Values estimated by a neural network for materials that may not exist (not first-principles results):

[ML-r2SCAN] NAg3Au2 (space group P-3m1, #164): G-modulus = 28.8 GPa
[ML-HSE06] WBi2O7 (space group Cm, #8), Cl replacing O (remark: further charges may be stable): E(+/0) - E_VBM = 1.97 eV